Zr7Ni3Y in R-3c
functional: ML-r2SCAN
volume-specific absorption cross-section σ_abs/V of a small sphere in H₂O (700–1350 nm): 4.50 μm²/μm³

Ga3Pt4Ca2 in Cmce
functional: ML-r2SCAN
volume-specific absorption cross-section σ_abs/V of a small sphere in H₂O (700–1350 nm): 4.68 μm²/μm³

PtAl8 in I4/mmm
functional: ML-r2SCAN
volume-specific absorption cross-section σ_abs/V of a small sphere in H₂O (700–1350 nm): 1.56 μm²/μm³

Ag2SrSi2 in P4/nmm
functional: ML-r2SCAN
volume-specific absorption cross-section σ_abs/V of a small sphere in H₂O (700–1350 nm): 5.19 μm²/μm³